formula & space group & system & functional & four phonon percent of heat carrying phonons scattering \\
\hline
trigonal Si$_2$PON & P3m1, #156 & 300 K & ML-r2SCAN meta-GGA & 8 \\